{"compound": "adamite-type Zn2(PO4)(OH)", "method": "ML-r2SCAN+U", "effective mass of a hole (m*_h) [m_0]": 2.7}